compound & space group & functional & stiffness coefficient c$_{12}$ [GPa] \\
\hline
Ag$_{2}$Zn$_{8}$Ga & C2/m & ML-r2SCAN meta-GGA & 70 \\
Ti$_{2}$RuCu$_{2}$ & I4/mmm & ML-r2SCAN meta-GGA & 141 \\
BaCa2YFe3Pt2 & C2/m & ML-r2SCAN meta-GGA & 35 \\
Ra$_{2}$YBiO$_{6}$ & Fm$\bar{3}$m & ML-r2SCAN meta-GGA & 68 \\
Zr$_{3}$Ni$_{2}$In$_{3}$ & P$\bar{6}$2m & ML-r2SCAN meta-GGA & 83 \\
AuSb2Se & R-3m & ML-r2SCAN+rVV10 & 58 \\
YMg$_{2}$Ni & P$\bar{1}$ & ML-r2SCAN meta-GGA & 46 \\
ScMoC$_{2}$ & Pmm2 & ML-r2SCAN meta-GGA & 139 \\
CrAl$_{2}$Ru & Pmmn & ML-r2SCAN meta-GGA & 92 \\
BaPdSb & Pnma & ML-r2SCAN+rVV10 & 37 \\
Sc2Ga2Te & R-3m & ML-r2SCAN meta-GGA & 43 \\
Mg5Au2In2 & Cmce & ML-r2SCAN meta-GGA & 44 \\
Cu$_{2}$Zr$_{2}$O$_{5}$Cl$_{2}$ & P$\bar{4}$ & ML-r2SCAN meta-GGA & 72 \\
Au$_{2}$CuSb & Pmmm & ML-r2SCAN meta-GGA & 99 \\
Nb$_{4}$PdIn$_{3}$ & I4/mmm & ML-r2SCAN meta-GGA & 129 \\
Ba$_{2}$Sr$_{3}$InAs$_{5}$ & P$\bar{6}$m2 & ML-r2SCAN meta-GGA & 28 \\